| compound | space group | method | polaronic hole mass [mₑ] |
|---|---|---|---|
| monoclinic Se₆SiSn₂ | C2/c, No. 15 | ML-r2SCAN+rVV10 and r2SCAN | 1.16 |